Approximate values from a learned model for known or invented materials.

Formula & Space group & Method & Bulk modulus K [GPa] \\
\hline
Co1 Ir1 Zn6 & Pmm2, No. 25 & ML-r2SCAN & 136 \\
As2 Au2 Ga1 Sn2 & C2/m, No. 12 & ML-r2SCAN & 70 \\
Nb1 Ni1 Zn2 & P4/mmm, No. 123 & ML-r2SCAN & 162 \\
Pt12 Zr1 & C2, No. 5 & ML-r2SCAN & 251 \\
Al3 Cr8 Mo16 Pd9 & R-3m, No. 166 & ML-r2SCAN & 197 \\
Cr2 Mn1 V2 & P-42m, No. 111 & ML-r2SCAN & 104 \\
Ag6 Ca5 La1 & Cmm2, No. 35 & ML-r2SCAN & 40.9 \\
Pt4 Rb1 Si4 & I4/m, No. 87 & ML-r2SCAN & 128 \\
RaZr2Sb2 & P3221 & ML-r2SCAN & 57 \\
B1 C1 Ni1 Sc1 & I4/mmm, No. 139 & ML-r2SCAN & 193 \\
Co3 Ti1 Zr3 & C2/m, No. 12 & ML-r2SCAN & 132 \\
Be2 F5 Na1 & C2, No. 5 & ML-r2SCAN & 27.3 \\
Co1 Fe3 Mn1 O8 Si1 & P-1, No. 2 & ML-r2SCAN+U & 168 \\
Ca4PdY3 & P4/mmm & ML-PBEsol & 30.4 \\
O3 Pb1 Rb2 & Cmc2_1, No. 36 & ML-r2SCAN+rVV10 & 43.2 \\
Ta3NbSe6 & I41 & ML-r2SCAN & 88 \\